orthorhombic TbNiIrAs$_{2}$ (Pnma) by ML-r²SCAN → formation energy -0.83 eV/atom
cubic RhCuAl$_{2}$ (F$\bar{4}$3m) by ML-GGA-PBEsol → formation energy -0.62 eV/atom